Provenance: each value below was estimated by a machine-learned model emulating the named method, and none was calculated or measured. Some random noise has been added.

In the case of Pb(111) on berlinite-type AlPO4(10-12) with B at a dose of 9.6e14 cm^-2 where the two meet (remark: not checked against measurements), the relaxed work of separation (impurity left on the energetically preferred surface) from ML-predicted r2SCAN is 0.1 J/m².
For a system consisting of the Sr(001)-on-YSi(010) (CrB structure) interface carrying 1.19 ML of C (remark: not checked against measurements), the ML-predicted r2SCAN interfacial work of separation is about 1.4 J/m2.
ML-predicted r2SCAN puts the relaxed separation work for a layer of Pd(111) on a substrate of orthorhombic perovskite-type SrSnO3(001) with O at a coverage of 1/2 ML sandwiched between them (remark: not checked against measurements) at about 0.8 J/m2.
Method: ML-predicted r2SCAN; property: relaxed work of separation (impurity left on the energetically preferred surface); structure: NbSi2(0001) (C40 structure) covered first with 1.3e15 atoms/cm² of N and then with In(101) (remark: not checked against measurements); value: 0.7 J/m².
If you need the interfacial work of separation (both surfaces relaxed, impurity retained by the one that binds it more strongly) for the interface between Mg(0001) and Ti2N(111) (anti-rutile structure) containing H at 1.07 monolayer coverage (remark: not checked against measurements), ML-predicted r2SCAN gives 1.3 J/m².
For the Sn(100)-on-rutile-type SnO2(101) interface carrying 1.4e15 Cl atoms per square centimetre (remark: not checked against measurements), we find the ML-predicted r2SCAN impurity-modified work of separation to be 0.2 J/m².
At the ML-predicted r2SCAN level, the relaxed work of separation (impurity left on the energetically preferred surface) for Pt(001) in contact with MgO(110) (rock salt structure) across an interface containing a sheet density of 7.4e14 Zr atoms per cm² (remark: not checked against measurements) is 2.3 J/m2.
System: Ti(0001) in contact with FeB-type TiB(210) across an interface containing a sheet density of 6.0e14 N atoms per cm² (remark: not checked against measurements); functional: ML-predicted r2SCAN; relaxed adhesion energy (work per area to split the interface, minimized over which surface keeps the impurity): 3.50 J/m².
Density functional theory with ML-predicted r2SCAN+rVV10 puts the relaxed interfacial work of separation for Mo(110) on TaN-ended Ta2N(11-21) (ε-Fe2N structure) with N impurities at 4.9e14 cm⁻² trapped beneath the film (remark: this method has passed no lab check, and failed one on pairs that react) at about 4.15 J/m².
